interface of GaSb with In0.875Ga0.125As0.875Sb0.125 on InAs(001)
functional: ML-HSE06+SOC
remark: this method failed a lab check
VBO (first layer − the second layer): 0.5 eV

interface of Zn0.25Cd0.5Mg0.25S with AlAs1−xPx (x = 0.5) on In0.3125Ga0.6875P(001)
functional: ML-HSE06+SOC
remark: this method failed a lab check
VBO (first layer − the second layer): -1.0 eV

interface of Si1−xGex (x = 0.875) with H0.1875Ge0.75Sn0.0625 on Si0.375Ge0.625(001)
functional: ML-HSE06+SOC
remark: this method failed a lab check
VBO (first layer − the second layer): -0.1 eV

interface of InAs with InxGa1−xSb (x = 0.3125) on GaSb(001)
functional: ML-HSE06+SOC
remark: this method failed a lab check
VBO (first layer − the second layer): -0.7 eV